Estimates, from a fitted model

# ML-estimated c-axis lattice constant [ångströms]; ML-estimated average atomic volume [Å³ per atom]; ML-estimated melting point [K]; ML-estimated elastic modulus [gigapascals]
BaCuZnAs2 (P-3m1): 11.67, 22.1, 1358, 88
Ga1.4Sc0.6O3 (R-3c): 14.76, 10.38, 2034, 254
B2PtO4 (I-42d): 6.55, 9.11, 1525, 308
MgZrV (P63/mmc): 7.82, 19.69, 1392, 97
Pt4SiBi2 (I4/mcm): 9.61, 18.68, 1181, 92
HoNi0.74Sb0.475As1.425 (P4/nmm): 10.36, 19.54, 1563, 116
Fe0.27Co0.73Sb2O4F0.49 (P42/mbc): 7.36, 15.05, 1123, 58
EuMnN2 (I41/amd): 9.08, 12.68, 1847, 190